LuF3 in R-3c, Cl interstitial defect, in the growth limit that most favours this defect | ML-r2SCAN with HSE06 band edges (remark: further charges may be stable) | defect formation energy with EF halfway between the VBM and CBM 1.88 eV
Y2HfO5 in Pnma, Cl on O's site, in the growth that favours it most | ML-r2SCAN+rVV10 with HSE06 band edges (remark: further charges may be stable) | defect formation energy with EF halfway between the VBM and CBM 0.31 eV
Li3Zn2SbO6 in C2/m, Co at the Zn position, in the growth limit that most favours this defect | ML-r2SCAN with HSE06 band edges (remark: further charges may be stable) | defect formation energy with EF halfway between the VBM and CBM -0.12 eV
Er2MgTe4 in Fd-3m, H interstitial defect | an ML model of the study of a defect (r2SCAN+rVV10, against HSE06's band edges) (remark: further charges may be stable) | defect formation enthalpy at mid-gap EF under the growth conditions most favourable to the defect 1.70 eV
HgZn3Se4 in Pmn21, Au on Zn's site | an ML model of the study of a defect (r2SCAN+rVV10, against HSE06's band edges, with one trapped carrier's self-interaction removed) (remark: further charges may be stable) | defect formation enthalpy at mid-gap EF under the growth conditions most favourable to the defect 0.97 eV
Pb3O4 in P42/mbc, H interstitial defect | an ML model of the study of a defect (r2SCAN, against HSE06's band edges) (remark: further charges may be stable) | defect formation enthalpy at mid-gap EF under the growth conditions most favourable to the defect 0.46 eV
Ca3B2N4 in Pnnm, Ga at the B position, in the growth limit that most favours this defect | ML-r2SCAN with HSE06 band edges (remark: further charges may be stable) | defect formation energy with EF halfway between the VBM and CBM 1.97 eV
YNbO4 in C2/c, Cl at the O position, in the growth limit that most favours this defect | ML-r2SCAN with HSE06 band edges (remark: further charges may be stable) | defect formation energy with EF halfway between the VBM and CBM 1.27 eV
ZnSiAsP in Cc, O at the P position, in the growth limit that most favours this defect | ML-r2SCAN with HSE06 band edges (remark: further charges may be stable) | defect formation energy with EF halfway between the VBM and CBM 2.24 eV
Mg3As2 in Ia-3, interstitial As, in the growth that favours it most | ML-r2SCAN with HSE06 band edges (remark: further charges may be stable) | defect formation energy with EF halfway between the VBM and CBM 2.09 eV
CdSnO3 in R3c, Cr at the Sn position, in the growth limit that most favours this defect | ML-r2SCAN with HSE06 band edges (remark: further charges may be stable) | defect formation energy with EF halfway between the VBM and CBM 0.71 eV
AgMg2InS4 in I-42m, Ce on In's site, in the growth that favours it most | ML-r2SCAN with HSE06 band edges (remark: further charges may be stable) | defect formation energy with EF halfway between the VBM and CBM 1.71 eV
CuNb2O6 in Pbcn, O vacancy, in the growth that favours it most | ML-r2SCAN with HSE06 band edges (remark: further charges may be stable) | defect formation energy with EF halfway between the VBM and CBM 0.68 eV
CuInGeSe4 in I-4, Bi at the Se position, in the growth limit that most favours this defect | ML-r2SCAN+rVV10 with HSE06 band edges (remark: further charges may be stable) | defect formation energy with EF halfway between the VBM and CBM 1.72 eV
InGa2As3 in Cc, Ni at the Ga position, in the growth limit that most favours this defect | ML-r2SCAN+rVV10 with HSE06 band edges (remark: further charges may be stable) | defect formation energy with EF halfway between the VBM and CBM 1.28 eV
Mn2GaPaO6 in R3, Si at the Ga position, in the growth limit that most favours this defect | ML-r2SCAN with HSE06 band edges (remark: further charges may be stable) | defect formation energy with EF halfway between the VBM and CBM 1.05 eV
Sc3IrO6 in R-3, Mn at the Ir position | an ML model of the study of a defect (r2SCAN, against HSE06's band edges, with one trapped carrier's self-interaction removed) (remark: further charges may be stable) | defect formation enthalpy at mid-gap EF under the growth conditions most favourable to the defect -0.60 eV
SmTlMo6P2W3Se24 in P21/c, C at the P position, in the growth limit that most favours this defect | ML-r2SCAN with HSE06 band edges (remark: further charges may be stable) | defect formation energy with EF halfway between the VBM and CBM 1.91 eV
BaZnAsF in P4/nmm, Ga on Zn's site, in the growth that favours it most | ML-r2SCAN with HSE06 band edges (remark: further charges may be stable) | defect formation energy with EF halfway between the VBM and CBM 0.01 eV
C3H2CuN7 in P21/c, O at the N position, in the growth limit that most favours this defect | ML-r2SCAN with HSE06 band edges (remark: further charges may be stable) | defect formation energy with EF halfway between the VBM and CBM 1.55 eV
ScVO3 in R-3, Zr at the vanadium position | an ML model of the study of a defect (r2SCAN, against HSE06's band edges) (remark: further charges may be stable) | defect formation enthalpy at mid-gap EF under the growth conditions most favourable to the defect 0.64 eV
Hf3GeO8 in P-43m, N at the O position, in the growth limit that most favours this defect | ML-r2SCAN with HSE06 band edges (remark: further charges may be stable) | defect formation energy with EF halfway between the VBM and CBM 1.90 eV
MgHg2CdSe4 in I-42m, H interstitial defect | an ML model of the study of a defect (r2SCAN+rVV10, against HSE06's band edges) (remark: further charges may be stable) | defect formation enthalpy at mid-gap EF under the growth conditions most favourable to the defect 0.93 eV
MgZnSn2As4 in I-4, Zn on the Mg site, in the growth limit that most favours this defect | ML-r2SCAN+rVV10 with HSE06 band edges (remark: further charges may be stable) | defect formation energy with EF halfway between the VBM and CBM -0.05 eV